Machine-learning estimates, not calculations

CoPt(001)/TaB2(0001) interface | ML-estimated r2SCAN+rVV10 | interfacial work of separation 6.03 J/m2
C2/m Pt3Si(11-1) on P63/mmc Ta4AlC3(0001) | ML-estimated r2SCAN+rVV10 | interfacial work of separation 5.2 J/m2
AlTi4N3(0001)/Co2Si(100) interface | ML-estimated r2SCAN+rVV10 | interfacial work of separation 5.16 J/m2
ThTe(111)/YOF(0001) interface | ML-estimated r2SCAN+rVV10 (remark: this method failed a lab check: work of separation) | interfacial work of separation 0.81 J/m2